ML-r²SCAN+U gives NiMn<sub>3</sub>TiO<sub>8</sub> [P1] a formation energy of -2.10 eV per atom. ML-r²SCAN+rVV10 predicts that MgInAsSe [P-4m2] has a formation energy of -0.84 eV per atom. ML-DFT-HSE06 gives HgPt(CN)<sub>4</sub> [Cmcm] an estimated band gap of 3.83 eV. ML-DFT-r2SCAN predicts that RbBaBi [F-43m] has a high-frequency dielectric constant ε<sub>∞</sub> (r2SCAN) of 6.55.